Machine-learning estimates, not calculations

cubic Co2MnSi (211) grown on orthorhombic ZrPtGe (001)
functional: ML-estimated r²SCAN+rVV10
work of separation per unit area: 3.7 J m⁻²

Zn (0001) bonded to La-ended La2SiO5 (010)
functional: ML-estimated r²SCAN+rVV10
remark: this method failed a lab check: a work of adhesion's change between two substrates
interface separation energy: 0.8 J m⁻²

MAX-phase Ti2GaN (0001) grown on orthorhombic Pd2B (110)
functional: ML-estimated r²SCAN+rVV10
work of separation per unit area: 4 J m⁻²

body-centered cubic Mo (110) grown on cubic CoGa (110)
functional: ML-estimated r²SCAN+rVV10
work of separation per unit area: 4.5 J m⁻²